Estimates for ideal, clean interfaces

Formula; Theory; Remark; Result
Fd-3m LaRu2(100) on Fm-3m Al(100); ML-predicted r2SCAN+rVV10; -; ideal work of separation (W_sep) 3.68 J/m²
P4/mmm MnPd(110) on Cmce Ga(001); ML-predicted r2SCAN+rVV10; -; ideal work of separation (W_sep) 2.65 J/m²
α-GaGeTe(0001) grown on trigonal SrSb2O6(10-11); ML-predicted r2SCAN+rVV10; -; ideal work of separation (W_sep) 0.35 J/m²
CsCl-type TlCl(110) grown on TiO2(112) [I41/amd]; ML-predicted r2SCAN+rVV10; -; ideal work of separation (W_sep) 0.35 J/m²
NiAl(110) on top of N-terminated Ta2N(11−21); ML-predicted r2SCAN+rVV10; this method has passed no lab check, and failed one on pairs that react; separation work 2.51 J/m²
L12 Ni3Si(100) grown on tetragonal BaS3(001); ML-predicted r2SCAN+rVV10; this method failed a lab check: work of separation; ideal work of separation (W_sep) 3.5 J/m²
hexagonal AlN(11-20) grown on rhombohedral IrF3(01-12); ML-predicted r2SCAN+rVV10; -; ideal work of separation (W_sep) 2.44 J/m²
P-31c Ti3O(10-10) on Fm-3m HoS(100); ML-predicted r2SCAN+rVV10; -; ideal work of separation (W_sep) 2.11 J/m²
fluorite-type NiSi2(110) grown on body-centered tetragonal In(110); ML-predicted r2SCAN+rVV10; -; ideal work of separation (W_sep) 1.24 J/m²
orthorhombic PtF4(010) grown on rhombohedral Ba2PCl(0001); ML-predicted r2SCAN+rVV10; -; ideal work of separation (W_sep) 2.04 J/m²
hexagonal Re(0001) grown on cubic LaS(100); ML-predicted r2SCAN+rVV10; -; ideal work of separation (W_sep) 2.03 J/m²
bcc Cr(100) grown on L-Mg2NF(001); ML-predicted r2SCAN+rVV10; this method failed a lab check: work of separation; ideal work of separation (W_sep) 2.17 J/m²
AgMg(110) on top of α-cristobalite-type SiO2(101); ML-predicted r2SCAN+rVV10; this method failed a lab check: a work of adhesion's change between two substrates; separation work 0.28 J/m²
P42/mnm RuO2(100) on Fd-3m Ge(100); ML-predicted r2SCAN+rVV10; this method failed a lab check: work of separation; ideal work of separation (W_sep) 1.95 J/m²
tetragonal MoO2(100) grown on hexagonal NbSi2(0001); ML-predicted r2SCAN+rVV10; -; ideal work of separation (W_sep) 2.22 J/m²
L10 NbIr(101) grown on rock-salt NaH(100); ML-predicted r2SCAN+rVV10; this method failed a lab check: work of separation; ideal work of separation (W_sep) 1.14 J/m²
hexagonal BaAg5(11-21) grown on tetragonal TiAl3(112); ML-predicted r2SCAN+rVV10; -; ideal work of separation (W_sep) 1.97 J/m²
trigonal Ge2As2Te5(0001) grown on tetragonal MgH2(110); ML-predicted r2SCAN+rVV10; -; ideal work of separation (W_sep) 0.21 J/m²
Nb(110) on WSi-ended W5Si3(110) (W5Si3 structure); ML-predicted r2SCAN+rVV10; this method has passed no lab check, and failed one on pairs that react; separation work 4.77 J/m²
cubic Sc3InN(110) grown on tetragonal CuInS2(110); ML-predicted r2SCAN+rVV10; this method failed a lab check: work of separation; ideal work of separation (W_sep) 2.08 J/m²
Fm-3m HoS(100) on P63/mmc La(0001); ML-predicted r2SCAN+rVV10; -; ideal work of separation (W_sep) 1.42 J/m²
cuprite Cu2O(110) grown on tetragonal SrS2(112); ML-predicted r2SCAN+rVV10; -; ideal work of separation (W_sep) 1.77 J/m²
Pm-3n V3Ge(100) on P4/mbm Nb3Si2(100); ML-predicted r2SCAN+rVV10; -; ideal work of separation (W_sep) 4.53 J/m²
hexagonal V2AlC(0001) grown on mullite-type Bi2Al4O9(010); ML-predicted r2SCAN+rVV10; this method failed a lab check: work of separation; ideal work of separation (W_sep) 2.68 J/m²